Estimates from a network trained on simulations for materials that may not exist (not simulated directly)

[ML-r²SCAN+rVV10] Mo4Nd2BaO16 (No. 15): shear modulus = 33.1 GPa
[ML-DFT-r2SCAN] Ta4Sr6O13 (No. 139): shear modulus = 80 GPa
[ML-DFT-r2SCAN] Sn3Fe3Ga6Zn2V10 (No. 1): shear modulus = 60 GPa
[ML-DFT-r2SCAN] Rh2Pd2Ni2CrAl (No. 25): shear modulus = 77 GPa